According to ML-DFT (PBEsol), tetragonal Mn2In2Ni11Ir in No. 99 has a room-temperature resistivity of 14 uOhm cm.
According to ML-r2SCAN meta-GGA, the (112) tetragonal ZrCoPt2 surface in No. 123 has a surface formation energy of 2.2 J m⁻².
At the ML-r2SCAN+rVV10 with HSE06 band edges level, the NaTaO3(010) (orthorhombic perovskite type)/Zn(0001) interface shows an electron injection barrier of 0.4 eV.
According to ML-r2SCAN meta-GGA, orthorhombic LaRuZn2 in No. 63 has a bulk modulus of 81 GPa.
At the ML-r2SCAN meta-GGA level, an Os3Ti/HfO2 stack (remark: a learned potential made the glass) shows a rigid work of separation of 3.1 J m⁻².
At the ML-HSE06 hybrid DFT level, a native F interstitial in monoclinic Ba2Cd3F10 in No. 12 (remark: further charges may be stable) shows a (+/0) defect level above the top of the valence band of 0.6 eV.
According to ML-r2SCAN meta-GGA, Cs3KRe2P6 in Aem2 has an isotropic average of the lattice thermal conductivity tensor at 300 K without isotopic disorder (phonon Boltzmann equation, r2SCAN meta-GGA) of 0.6 W/(m K).
According to an ML model of a dielectric-dependent hybrid+SOC, the β-Al0.75In0.5Ga0.75O3/β-Ga1.75In0.25O3 heterojunction, coherently strained to (001)-oriented β-Al0.75In0.5Ga0.75O3 (remark: this method failed a lab check) has an Ec(β-In0.25Ga1.75O3) - Ec(β-Al0.75In0.5Ga0.75O3) of -0.2 eV.
At the ML-PBE0 level, LaBO3 in P-1 shows a static dielectric constant ε0 of 14.
At the ML-r2SCAN meta-GGA level, tetragonal Ca4Zn7Cu10Ge in No. 139 shows a room-temperature resistivity of 20 uOhm cm.
At the ML model of a learned potential level, Mg0.64Al0.29Ti0.07O1.21 glass shows a specific mass of 3.0 g/cm³.
At the ML-r2SCAN meta-GGA level, cubic Ce2MnS4 in No. 227 (remark: without LO-TO splitting) shows a highest Γ-point phonon frequency of 313 cm-1.
At the ML-r2SCAN meta-GGA level, a neutral vacant Se site in monoclinic LiSe3Mg2Cu3As6 in No. 8 (Se-rich) shows a ΔEf of 2.2 eV.
At the ML-r2SCAN+rVV10 level, strontium hafnium oxynitride glass (Sr0.91Hf0.09O0.82N0.18) (remark: a learned potential made the glass) shows a gravimetric density of 4.8 g/cm³.
According to ML-r2SCAN meta-GGA, Y2GaRu3Au2O12 in Cm has a shear modulus of 60 GPa.
At the ML-r2SCAN+rVV10 level, Te0.47P0.23Bi0.18Al0.12O1.96 glass (remark: a learned potential made the glass) shows a ΔE_form of -1.7 eV atom⁻¹.